Estimates, from a fitted model

Columns: ML-estimated Debye temperature [kelvin]; ML-estimated volume per atom [Å³]; ML-estimated bulk modulus B [GPa]
Ge4Pd4Sr3 is 260, 21.9, 76
Mn2P2Zn is 360, 16.91, 70
O7Os2Rb2 is 230, 16.43, 40
YCuAs1.5N0.5 is 280, 17.06, 100
Ga2HgS3Te is 220, 24.6, 43
Al2Ge11MnSi4Yb is 340, 19.31, 80
ZrPt2Sn is 190, 17.77, 170
Nb0.27V0.73Si is 600, 13.82, 180
AlLuNi4 [#216] is 370, 13.56, 160
LaCu0.4Se1.6Te0.4 is 240, 25.8, 60
CaAgP0.04As0.96 is 280, 21.3, 70
SrAl0.97Ga0.03Ge [#187] is 250, 25.2, 49
B3IrNd is 420, 12.01, 190
SrMg2As2 is 350, 25.0, 49
As4Sn2Sr3 is 240, 29.0, 45
Sb41Ti8 is 220, 26.0, 56